# Estimates from a network trained on simulations (not first-principles results)

| Formula | Functional | Unrelaxed W_sep [J/m^2] |
|---|---|---|
| Ag(100)/1L-arsenene contact | ML-r²SCAN+rVV10 | 0.82 |